# Predictions of a model fitted to DFT for real and hypothetical materials (not first-principles results)

ML-r2SCAN meta-GGA gives ZnSiS(001) [P2_1/c, #14] (from the bulk band edges) an ionization potential of 5.01 eV.
ML-r2SCAN meta-GGA predicts that PbSn2O4(110) [P4_2/mbc, #135] (from the bulk band edges) has an ionization potential of 4.65 eV.
ML-r²SCAN+U gives Mg2Fe3Si8MoO23(20-1) [C2/c, #15] (from the bulk band edges) an ionization potential of 5.51 eV.
ML-HSE06 hybrid DFT predicts that the (111) surface of Cd2GeO4 [Fddd] (from the bulk band edges) has an ionization potential of 6.43 eV.